Output of a DFT surrogate for known or invented materials (not first-principles results):

* K0.5Ag0.5TaO3/YSc0.5In0.5O3 on BaTiO3(001): an ML model of a dielectric-dependent hybrid with spin–orbit coupling (remark: this method failed a lab check) ΔE_v (K0.5Ag0.5TaO3 relative to YSc0.5In0.5O3) 0.32 eV